Compound, Symmetry, System, Functional, Remark, Result
cubic Zr3N4, I-43d, H_i, ML-HSE06, further charges may be stable, ε(+/0) − Ev 1.57 eV
rhombohedral Sr7Sn(BO3)6, R-3, -, ML-HSE06, -, ε_inf 2.85
monoclinic Mg2GaO2(BO3), C2/c, -, ML-r²SCAN and HSE06, -, ε_inf 3.00
double-layer SiTe2, -, -, ML-r²SCAN+rVV10, this method failed a lab check, work of separation 0.296 J m-2
TiSe/SiGe(110) Schottky junction, -, -, ML-r2SCAN, -, interfacial energy 1.07 J m-2
"orthorhombic LaRh(001)/cubic BeS(111)A, lattice match 2", -, -, ML-r²SCAN+rVV10 with HSE06 band edges, this method failed a lab check, n-type SBH 1.29 eV
monoclinic Nb2O5(100) on cubic GaSb(110), -, -, ML-r²SCAN+rVV10, this method failed a lab check, work of separation 0.41 J m-2
rhombohedral MgAl2Se4(0001) with a cubic Ar(100) overlayer, -, -, ML-r²SCAN+rVV10 with HSE06 band edges, -, Ev(Ar) - Ev(MgAl2Se4) -5.68 eV
Ni(111) on Mo2N(101) (anti-anatase structure), -, -, ML-r²SCAN+rVV10, this method failed a lab check, work of separation 3.74 J m-2
tetragonal LaFeMgSi2, I-4m2, -, ML-r2SCAN, -, modulus of elasticity in shear 61 GPa
monoclinic K6Sr2Ga3S9, P21/c, -, ML-HSE06, -, predicted band-gap energy 2.39 eV
Ta2Ni/c-BN(110) Schottky junction, -, -, ML-r²SCAN with HSE06 band edges, this method failed a lab check, n-type SBH 3.07 eV